Estimates for ideal, clean interfaces

| compound | method | remark | work of separation [J/m²] |
|---|---|---|---|
| Fm-3m Au(111) on C2/c MgGeO3(110) | surrogate r²SCAN+rVV10 | this method failed a lab check: work of separation | 0.65 |
| NaTl-type LiGa(111)/hexagonal AuSn(10-10) | surrogate r²SCAN+rVV10 | - | 1.42 |
| C15 ScNi2(100)/hexagonal Ti3Se4(11-20) | surrogate r²SCAN+rVV10 | - | 1.98 |
| Ni(111) on SiC(110) (zinc blende structure) | surrogate r²SCAN+rVV10 | this method failed its lab check | 3.72 |
| Chevrel-phase Mo3Te4(10-11)/cubic CsH(100) | surrogate r²SCAN+rVV10 | this method failed a lab check: work of separation | 0.46 |
| Pt(001)/BaWO4(101) (scheelite structure) | surrogate r²SCAN+rVV10 | this method failed a lab check: a work of adhesion's change between two substrates | 0.71 |
| D03 LaMg3(110)/C15 HfMo2(100) | surrogate r²SCAN+rVV10 | - | 2.85 |
| 1T-PtTe2(0001)/cubic V3Sn(111) | surrogate r²SCAN+rVV10 | - | 2.43 |
| Pm-3m YbIn(110) on F-43m GaN(110) | surrogate r²SCAN+rVV10 | this method failed a lab check: work of separation | 1.78 |
| P63/mmc Zr(10-11) on I4/mmm In(110) | surrogate r²SCAN+rVV10 | - | 2.67 |
| Pnma SrNbO3(101) on P213 PdGa(100) | surrogate r²SCAN+rVV10 | - | 1.9 |
| Fm-3m Cu(111) on I41/a BaWO4(101) | surrogate r²SCAN+rVV10 | this method failed a lab check: work of separation | 0.5 |
| tetragonal V5Si3(110)/pyrite-type RuTe2(100) | surrogate r²SCAN+rVV10 | this method failed a lab check: work of separation | 2.43 |
| hexagonal Ti(0001)/cubic BaO(100) | surrogate r²SCAN+rVV10 | this method failed a lab check: work of separation | 1.52 |
| tetragonal Ba2OTe(001)/PbFCl-type BaHBr(001) | surrogate r²SCAN+rVV10 | - | 0.2 |
| tetragonal CoSn2(101)/tetragonal GeO2(110) | surrogate r²SCAN+rVV10 | this method failed a lab check: work of separation | 0.94 |